Compound, Theory, Remark, φBn [eV]
film of Hf3Al3C5(0001) (P63/mmc) on BN(110) (F-43m), ML-r2SCAN+rVV10 with HSE06 band edges, this method failed a lab check, 2.8